Provenance: each value below was estimated by a machine-learned model emulating the named method, and none was calculated or measured. Some random noise has been added.

The binding energy (neutral pair relative to its separate neutral parts, positive if bound) for Fe at an interstitial site with an extra N atom between lattice sites as its nearest neighbour in BN (P63/mmc), according to ML-HSE06, is 3.6 eV.
Turning to an overlayer of Pd(001) on wurtzite-type ZnO(10-10) with 11.9 H atoms per square nanometre at the buried interface (remark: not checked against measurements), the ML-r2SCAN relaxed work of adhesion amounts to about 1.18 J/m2.
Estimated work of separation after relaxation for Pb(111) on B-ended VB2(0001) (aluminium diboride structure) with 1.0e15 H atoms per square centimetre trapped beneath the film (remark: this method has passed no lab check, and failed one on pairs that react) (ML-r2SCAN+rVV10): about 0.7 J/m².
Result for the Zr interstitial paired with the Pt-on-In substitution at nearest-neighbour distance in In2O3 (Ia-3), ML-HSE06 level, pair stabilization energy (energy saved by combining two neutral defects into a neutral complex): about 2.6 eV.
For a vacancy decorated with two Zn and one Si on adjacent substitutional sites in Ge, the cluster binding energy (isolated neutral vacancy and dopants minus the neutral cluster) at the ML-HSE06 level of theory is about 2.13 eV.
